Estimates from a network trained on simulations for known or invented materials:

| Crystal | Functional | Electron barrier [eV] |
|---|---|---|
| ZnWO4(010) (wolframite type) with an In(101) overlayer | ML-r²SCAN+rVV10 with HSE06 band edges | 0.43 |
| BaWO4(001) (scheelite type) with a Pt3Sn(111) overlayer | ML-r²SCAN+rVV10 with HSE06 band edges | 2.59 |
| Re(0001) on Mg-ended KMgF3(001) (cubic perovskite structure) | ML-r²SCAN+rVV10 with HSE06 band edges | 4.68 |
| ZnAl2O4(001) (spinel type) with a Cu(001) overlayer | ML-r²SCAN+rVV10 with HSE06 band edges | 2.42 |